Neural-network predictions for possibly hypothetical materials (not calculations):

With ML-r2SCAN, we obtain for orthorhombic PtTi3O8 (Cmmm) (temperature: 300) a mean lattice thermal conductivity with one isotope of each element at 300 K by the Boltzmann equation in r2SCAN of 9 W/(m K).
Calculations on RbBaYWO6 (P4/nmm) with ML-r2SCAN yield a mean lattice thermal conductivity with one isotope of each element at 300 K by the Boltzmann equation in r2SCAN of 5 W/(m K).
Calculations on monoclinic SrOH·H2O (C2/m) (at 300 K) with ML-r2SCAN+rVV10 yield an isotopically pure lattice thermal conductivity of 3.0 W/(m K).
With ML-r2SCAN, we obtain for La3Dy3Te3W2O24 (P-31c) (at 300 K) an isotopically pure lattice thermal conductivity of 3.2 W/(m K).
Calculations on Mg6MnS8 (Fm-3m) (at 300 K) with ML-r2SCAN+U yield an isotopically pure lattice thermal conductivity of 6 W/(m K).
With ML-r2SCAN, we obtain for H4Be3(PO4)3Cl (P-43n) (at 300 K) an isotopically pure lattice thermal conductivity of 6 W/(m K).
With ML-r2SCAN, we obtain for monoclinic BaZnSi2O6 (C2/c) a mean lattice thermal conductivity with one isotope of each element at 300 K by the Boltzmann equation in r2SCAN of 3.2 W/(m K).
With ML-r2SCAN, we obtain for trigonal LiThBiTe (P-3m1) a mean lattice thermal conductivity with one isotope of each element at 300 K by the Boltzmann equation in r2SCAN of 4 W/(m K).
Calculations on CaGeAs2 (I-42d) (at 300 K) with ML-r2SCAN yield an isotopically pure lattice thermal conductivity of 0.9 W/(m K).
Calculations on monoclinic CrSi3Ge3AuSe14 (P21) with ML-r2SCAN+rVV10 yield a mean lattice thermal conductivity with one isotope of each element at 300 K by the Boltzmann equation in r2SCAN of 1.1 W/(m K).
With ML-r2SCAN+rVV10, we obtain for AgAsSe3F6 (C2/m) (at 300 K) an isotopically pure lattice thermal conductivity of 0.8 W/(m K).
With ML-r2SCAN, we obtain for trigonal Tl2AgCdScTe4 (P3m1) (temperature: 300) a mean lattice thermal conductivity with one isotope of each element at 300 K by the Boltzmann equation in r2SCAN of 0.4 W/(m K).
Calculations on monoclinic Rb2InTe2 (P21/c) (at 300 K) with ML-r2SCAN+rVV10 yield an isotopically pure lattice thermal conductivity of 0.3 W/(m K).
With ML-r2SCAN, we obtain for monoclinic Lu2GeS5 (C2/c) a mean lattice thermal conductivity with one isotope of each element at 300 K by the Boltzmann equation in r2SCAN of 1.4 W/(m K).
Calculations on monoclinic MgV2O6 (C2/c) (at 300 K) with ML-r2SCAN yield an isotopically pure lattice thermal conductivity of 3 W/(m K).
With ML-r2SCAN, we obtain for tetragonal BiOF (P4/nmm) (at 300 K) an isotopically pure lattice thermal conductivity of 2.8 W/(m K).
With ML-r2SCAN, we obtain for tetragonal AcHfAgSe2S2 (P-4m2) (at 300 K) an isotopically pure lattice thermal conductivity of 1.4 W/(m K).
Calculations on triclinic ScAs3O8 (P1) (at 300 K) with ML-r2SCAN+U yield an isotopically pure lattice thermal conductivity of 3.2 W/(m K).
With ML-r2SCAN, we obtain for hexagonal BaZnOSe (P63mc) a mean lattice thermal conductivity with one isotope of each element at 300 K by the Boltzmann equation in r2SCAN of 4 W/(m K).
Calculations on PdGeF6 (R-3) (at 300 K) with ML-r2SCAN yield an isotopically pure lattice thermal conductivity of 8 W/(m K).
Calculations on cubic GeBi2Si3O9(TeO3) (P213) (temperature: 300) with ML-r2SCAN yield a mean lattice thermal conductivity with one isotope of each element at 300 K by the Boltzmann equation in r2SCAN of 1.7 W/(m K).
Calculations on MnCdCu4Si2Se4S4 (Pc) (temperature: 300) with ML-r2SCAN yield a mean lattice thermal conductivity with one isotope of each element at 300 K by the Boltzmann equation in r2SCAN of 1.6 W/(m K).
With ML-r2SCAN, we obtain for hexagonal Ba3YB9O18 (P63/m) (at 300 K) an isotopically pure lattice thermal conductivity of 1.9 W/(m K).
Calculations on NiAl2S3 (Cmc21) with ML-r2SCAN+rVV10 yield a mean lattice thermal conductivity with one isotope of each element at 300 K by the Boltzmann equation in r2SCAN of 10 W/(m K).
With ML-r2SCAN+rVV10, we obtain for orthorhombic CdBe2Se3 (Fdd2) a mean lattice thermal conductivity with one isotope of each element at 300 K by the Boltzmann equation in r2SCAN of 7 W/(m K).
With ML-r2SCAN+rVV10, we obtain for K2AgAlAs2 (Ibam) (at 300 K) an isotopically pure lattice thermal conductivity of 1.3 W/(m K).
Calculations on BiAl2Te4 (P4/nnc) (temperature: 300) with ML-r2SCAN+rVV10 yield a mean lattice thermal conductivity with one isotope of each element at 300 K by the Boltzmann equation in r2SCAN of 2.4 W/(m K).
With ML-r2SCAN+rVV10, we obtain for CuAuGaAlTe4 (I-4) (temperature: 300) a mean lattice thermal conductivity with one isotope of each element at 300 K by the Boltzmann equation in r2SCAN of 1.1 W/(m K).
With ML-r2SCAN, we obtain for rhombohedral HfZnPr2O6 (R3) (at 300 K) an isotopically pure lattice thermal conductivity of 2.7 W/(m K).
Calculations on RhAsO4 (C2/c) (at 300 K) with ML-r2SCAN yield an isotopically pure lattice thermal conductivity of 18 W/(m K).
Calculations on tetragonal CuBS2 (P-42m) with ML-r2SCAN+rVV10 yield a mean lattice thermal conductivity with one isotope of each element at 300 K by the Boltzmann equation in r2SCAN of 14 W/(m K).
With ML-r2SCAN, we obtain for triclinic KTeAsPtO8 (P1) (temperature: 300) a mean lattice thermal conductivity with one isotope of each element at 300 K by the Boltzmann equation in r2SCAN of 4 W/(m K).